crystal  space group  theory  remark  result
rhombohedral IrF3(10-14) on top of tetragonal CuGaS2(101)  -  ML-r2SCAN+rVV10 with HSE06 band edges  -  valence offset (film less substrate) -0.1 eV
Na2NiPdF8  Cmmm, #65  ML-HSE  -  estimated band gap 3.1 eV
Nb2CrPd9  P4/mmm, #123  ML-r²SCAN  -  energy of formation -0.3 eV per atom
amorphous Dy0.6Ga0.4O1.5 on monolayer WS2  -  ML-r2SCAN with hybrid band edges  a learned potential made the glass; this method failed a lab check; 4f levels left out  electron barrier 2.1 eV
rhombohedral SrSn2As2(0001)/antifluorite K2Te(111) contact  -  ML-r2SCAN+rVV10 with HSE06 band edges  this method failed a lab check  electron barrier 1.5 eV
GdIn3O6  I212121, #24  ML-HSE  -  estimated band gap 2.9 eV
LaAlO3/CaHf0.25Sn0.75O3 on LaAlO3(001)  -  an ML model of a dielectric-dependent hybrid + SOC  this method failed a lab check  electron barrier from the first layer into the second -0.2 eV
Ti3Ni12Al  P4/mmm, #123  ML-r²SCAN  -  plasma frequency 2.2 eV